{"compound": "a-ZrO2 covered by largely disordered La", "method": "ML-r²SCAN", "remark": "a learned potential made the glass; this method failed a lab check", "effective work function [eV]": 3.6}
{"compound": "a-Al2O3 covered by crystalline Hf3MoC4, with 2 interfacial O atoms per nm²", "method": "ML-r²SCAN", "remark": "a learned potential made the glass; this method failed a lab check", "effective work function [eV]": 4.2}
{"compound": "W3Ir on amorphous SiO2", "method": "ML-r²SCAN", "remark": "a learned potential made the glass; this method failed a lab check", "effective work function [eV]": 4.3}
{"compound": "a-Al2O3 covered by Sb3Ir", "method": "ML-r²SCAN", "remark": "a learned potential made the glass; this method failed a lab check", "effective work function [eV]": 4.7}
{"compound": "a-Al2O3 covered by CoV", "method": "ML-r²SCAN", "remark": "a learned potential made the glass; this method failed a lab check", "effective work function [eV]": 4.0}
{"compound": "a-HfO2 covered by Pd3Hf", "method": "ML-r²SCAN", "remark": "a learned potential made the glass; this method failed a lab check", "effective work function [eV]": 4.2}
{"compound": "a-Al2O3 covered by crystalline MgWC2", "method": "ML-r²SCAN", "remark": "a learned potential made the glass; this method failed a lab check", "effective work function [eV]": 4.1}
{"compound": "ScTi on amorphous SiO2", "method": "ML-r²SCAN", "remark": "a learned potential made the glass; this method failed a lab check", "effective work function [eV]": 3.3}
{"compound": "a-SiO2 covered by Mn3Ta", "method": "ML-r²SCAN", "remark": "a learned potential made the glass; this method failed a lab check", "effective work function [eV]": 4.1}
{"compound": "a-Al2O3 covered by crystalline RuTi, with 4.5 interfacial O atoms per nm²", "method": "ML-r²SCAN", "remark": "a learned potential made the glass; this method failed a lab check", "effective work function [eV]": 4.3}
{"compound": "a-ZrO2 covered by Ni3Ru", "method": "ML-r²SCAN", "remark": "a learned potential made the glass; this method failed a lab check", "effective work function [eV]": 4.4}
{"compound": "a-ZrO2 covered by largely disordered Lu3W", "method": "ML-r²SCAN", "remark": "a learned potential made the glass; this method failed a lab check", "effective work function [eV]": 3.5}